Rough figures, taken from calculations and perturbed at random

approximate HSE06 gives Mn on the Ga site next to a vacant N site in wurtzite GaN (P63mc) a ε(+2/+1) above the valence band maximum of 0.24 eV.
approximate HSE06 gives a vacant Si site in the first coordination shell of Mg occupying one Si site in 4H-SiC (remark: Mg_Si–v_Si can rearrange into a lower defect; v_Si can rearrange into a lower defect) a charge-conserving binding energy for Mg_Si(+1) + v_Si(0) → Mg_Si–v_Si(+1) of 1.32 eV.
approximate HSE06 gives the 1NN complex of substitutional As on the Te site with As on the Te sublattice in zinc-blende CdTe (remark: a lower state of As_Te–As_Te(-1) may be missing) a stabilization energy of the pair in As_Te(-1) + As_Te(0) → As_Te–As_Te(-1) of -0.06 eV.
approximate HSE06 gives a missing Zn atom beside a N atom occupying a Se site in zinc-blende ZnSe (remark: N_Se–v_Zn can rearrange into a lower defect) a stabilization energy of the pair in N_Se(-1) + v_Zn(-1) → N_Se–v_Zn(-2) of 0.23 eV.
approximate HSE06 gives a complex of an Al_Hf substitution and substitutional Y on the Hf sublattice in o-HfO2 (Pca21) an energy of the 0/-2 transition below the conduction band bottom of 4.73 eV.
approximate HSE06 gives a nearest-neighbor pair of a N atom occupying an O site and substitutional Li on the Zn sublattice in wurtzite ZnO (remark: the host may rearrange around Li_Zn–N_O(+4); a level of Li_Zn(0) may be missing; Li_Zn probably holds its hole too weakly here; the host may rearrange around N_O(+3)) a charge-conserving binding energy for Li_Zn(0) + N_O(+3) + h⁺ → Li_Zn–N_O(+4) of 2.76 eV.
approximate HSE06 predicts that a complex of a Ta_Mo substitution and a missing Mo atom in 2H-MoS2 has a transition level above valence band (0/-1) of 0.14 eV.
approximate HSE06 predicts that carbon on the oxygen site paired with carbon on the oxygen site in HfZrO4 (Pc) (an ordered alloy) (remark: the host may rearrange around C_O–C_O(+6); C_O–C_O(+6) may not be converged; a level of C_O–C_O may be missing) has a position of the +6/+4 level above the VBM of 1.42 eV.